Estimates, from a fitted model

Columns: ML-estimated band gap [eV]; ML-estimated enthalpy of formation from the elements [eV/atom]; ML-estimated volume per atom [Å³]; ML-estimated bulk modulus [gigapascals]
MgKGdTe₃ = 2.37, -1.39, 34, 23.8
Zn₃AsN = 0.83, -0.17, 14.7, 100
K₁.₇₃Na₀.₂₇P₂S₆ = 2.73, -0.79, 26, 15.1
Sr₂Zn₀.₃Cu₀.₇TeO₆ = 2.89, -2.21, 12.6, 129
W₀.₉₈Nb₀.₀₂Se₂ = 1.55, -0.64, 20, 50
ZnYRbO₃ = 4.33, -2.65, 15.7, 87
In₁.₇Cu₀.₃Se₂.₈₅ = 1.17, -0.60, 27, 36.2
Bi0.66Sb1.34Se2.73S0.27 = 0.96, -0.26, 27, 33.6
Cs2NiN2 = 1.17, -0.23, 26, 23.4
MnAs₀.₂Sb₁.₈Se₄ = 0.74, -0.41, 26, 28.5
Cu₀.₁₇₆Ag₀.₇₀₄Ga₀.₈₁₅Ge₀.₁₇S₂ = 2.38, -0.61, 21, 68
Cs₂ZnBr₅.₇I₀.₃ = 2.64, -1.41, 35, 11.4
SiNiAs₂O₈ = 4.30, -1.80, 11.5, 91
Sr₀.₈Ba₀.₂H₄MoO₆ (C2/c) = 4.09, -1.80, 11.7, 37.1
HoNi₀.₇₈₂Pd₀.₁₃₈Sb = 0.15, -1.00, 21, 97
EuBrF = 3.36, -3.34, 22, 47.9